# ML estimates for real and hypothetical materials

crystal  space group  system  theory  κL (avg., isotopically pure, 300 K, r2SCAN-BTE) [W/m-K]
molybdenum triselenide (MoSe3)  I23, No. 197  temperature: 300  ML-r²SCAN  6.7
SnGe2O6  P-31m, No. 162  -  ML-r²SCAN  28.1